Surrogate-model predictions for possibly hypothetical materials (not first-principles results):

With ML-r2SCAN, we obtain for As4Au4Mg3O40S8 (Cc, No. 9) (remark: without LO-TO splitting) a highest Γ-point phonon frequency of 1321 cm-1.

With ML-r2SCAN, we obtain for Li2NbSbO6 (R3) (remark: without LO-TO splitting) a highest Γ-point phonon frequency of 833 cm-1.

With ML-r²SCAN+rVV10, we obtain for HfTiCo2Sb2 (Pm) (remark: without LO-TO splitting) a highest Γ-point phonon frequency of 279 cm-1.

Calculations on Co4GeSe8 (F-43m, No. 216) with ML-r2SCAN (remark: without LO-TO splitting) yield a highest Γ-point phonon frequency of 299 cm-1.